Estimated by a model fitted to DFT

c-Si, pair made of a substitutional Be impurity and a substitutional Pd impurity | surrogate hybrid DFT (HSE06) | binding energy (positive if they attract) (between neutral defects): 2.36 eV
hexagonal La2O3 (P-3m1), pair made of a Mg-for-La substitution and a Te-for-O substitution | ML-estimated hybrid DFT (HSE06) | binding energy (positive if they attract) (Mg_La(-1) + Te_O(+6) → Mg_La–Te_O(+5)): 2.79 eV
alpha-quartz SiO2 (P3221), N on O's site next to interstitial N | estimated hybrid DFT (HSE06) | binding energy (positive if they attract) (N_O(0) + N_i(0) → N_O–N_i(0)): 2.66 eV
rutile GeO2 (P42/mnm), Cu on Ge's site next to interstitial Be | ML-predicted hybrid DFT (HSE06) | binding energy (positive if they attract) (Cu_Ge(-3) + Be_i(+2) → Cu_Ge–Be_i(-1)): 3.48 eV
bixbyite In2O3 (Ia-3), Sn on In's site next to Ta on In's site | ML-hybrid DFT (HSE06) | binding energy (positive if they attract) (Fermi level at the conduction band's bottom): -0.63 eV
sinoite (Si2N2O), pair made of a Sn-for-Si substitution and a W-for-Si substitution | ML-estimated hybrid DFT (HSE06) | binding energy (positive if they attract) (Fermi level at mid-gap): 0.3 eV
zinc blende GaAs, pair made of a Nb-for-Ga substitution and a S-for-As substitution | surrogate hybrid DFT (HSE06) | binding energy (positive if they attract) (between neutral defects): 0.39 eV
wurtzite AlN (P63mc), pair made of a Ta-for-Al substitution and a Ti-for-Al substitution | surrogate hybrid DFT (HSE06) | binding energy (positive if they attract) (Ta_Al(0) + Ti_Al(-1) → Ta_Al–Ti_Al(-1)): 0.94 eV
theta-Al2O3 (C2/m), pair made of a K-for-Al substitution and a N-for-O substitution | estimated hybrid DFT (HSE06) | binding energy (positive if they attract) (K_Al(+1) + N_O(+2) → K_Al–N_O(+3)): 3.83 eV
ferroelectric orthorhombic HfO2, pair made of a Cd-for-Hf substitution and a Li-for-Hf substitution | ML-hybrid DFT (HSE06) | binding energy (positive if they attract) (Cd_Hf(0) + Li_Hf(0) → Cd_Hf–Li_Hf(0)): 1.19 eV
zinc-blende InP (F-43m), La on In's site next to a vacancy of In | surrogate hybrid DFT (HSE06) | binding energy (positive if they attract) (La_In(0) + v_In(-2) → La_In–v_In(-2)): 0.35 eV
zircon (ZrSiO4), pair made of an As-for-Zr substitution and a S-for-O substitution | ML-estimated hybrid DFT (HSE06) | binding energy (positive if they attract) (As_Zr(+1) + S_O(+2) → As_Zr–S_O(+3)): 0.48 eV
BN (F-43m), Mo on B's site next to O on N's site | ML-hybrid DFT (HSE06) | binding energy (positive if they attract) (Mo_B(0) + O_N(+1) → Mo_B–O_N(+1)): 1.13 eV
hexagonal GaN, pair made of a C-for-Ga substitution and a Zr-for-Ga substitution | surrogate hybrid DFT (HSE06) | binding energy (positive if they attract) (between neutral defects): 0.79 eV
zinc blende SiGe, pair made of a Zn-for-Si substitution and a Co interstitial defect, ordered alloy | ML-predicted hybrid DFT (HSE06) | binding energy (positive if they attract) (Zn_Si(-1) + Co_i(+1) → Zn_Si–Co_i(0)): 0.72 eV
β-Ga2O3, pair made of an I-for-O substitution and a Nb-for-Ga substitution | surrogate hybrid DFT (HSE06) | binding energy (positive if they attract) (I_O(+1) + Nb_Ga(0) → I_O–Nb_Ga(+1)): 0.21 eV